Estimated by a model fitted to DFT

According to estimated r²SCAN+rVV10, Ta(110)/NbSe3(10-1) has an ideal work of separation of 2.4 J m-2.

According to estimated r²SCAN+rVV10, R-3m LiPb(10-11) on F-43m GaAs(100) (remark: this method failed a lab check: work of separation) has an ideal work of separation of 1.26 J m-2.

At the estimated r²SCAN+rVV10 level, Fd-3m LiGa(111) on R-3 ZnTiO3(0001) (remark: this method failed a lab check: work of separation) shows an ideal work of separation of 1.74 J m-2.

According to estimated r²SCAN+rVV10, TmMg(110)/HfMo2(111) has an ideal work of separation of 3.52 J m-2.

At the estimated r²SCAN+rVV10 level, ZrTe(11-20)/SnTe(100) (remark: this method failed a lab check: work of separation) shows an ideal work of separation of 1.2 J m-2.

According to estimated r²SCAN+rVV10, Fd-3m YRh2(111) on Pm-3m ZrRh3(111) has an ideal work of separation of 4.01 J m-2.

At the estimated r²SCAN+rVV10 level, Tm(10-10)/CuMnAs(001) shows an ideal work of separation of 3.31 J m-2.

According to estimated r²SCAN+rVV10, Cu3Al(001)/cubic C(111) (remark: this method failed a lab check: work of separation) has an ideal work of separation of 4.37 J m-2.

According to estimated r²SCAN+rVV10, LaPb3(111)/Fe(110) has an ideal work of separation of 2.46 J m-2.

At the estimated r²SCAN+rVV10 level, P4/mmm NbIr(110) on P6/mmm MgB2(10-11) shows an ideal work of separation of 4.32 J m-2.

According to estimated r²SCAN+rVV10, CoPt(100)/PdS(101) (remark: this method failed a lab check: work of separation) has an ideal work of separation of 2.59 J m-2.

At the estimated r²SCAN+rVV10 level, Li(110)/Pd3Sn(111) shows an ideal work of separation of 2.22 J m-2.

According to estimated r²SCAN+rVV10, Mo3Ga(111)/Y4C5(100) has an ideal work of separation of 2.46 J m-2.

At the estimated r²SCAN+rVV10 level, HfTe2(0001)/PtSn(10-10) shows an ideal work of separation of 0.47 J m-2.

According to estimated r²SCAN+rVV10, Pmmn Cu3Ge(001) on Pm-3m TbZn(100) has an ideal work of separation of 2.87 J m-2.

According to estimated r²SCAN+rVV10, BaAg5(10-10)/InGaO3(0001) (remark: this method failed a lab check: work of separation) has an ideal work of separation of 1.71 J m-2.